Machine-learning estimates, not calculations

Compound	Case	Method	Migration barrier [eV]
zircon-type HfO4Si	oxygen-vacancy-assisted migration of oxygen-site bromine, 1+ charge state	estimated DFT (r2SCAN)	4.19